Properties predicted by machine learning for real and hypothetical materials (not calculations):

Bi₂InB₂ in P6̄m2 by ML-GGA-PBEsol => resistivity at 300 K 17.5 μΩ cm
BaSrHfAg₂S₅ in Cc, T = 300 K by ML-r²SCAN => isotopically pure lattice thermal conductivity 0.67 W/(m K)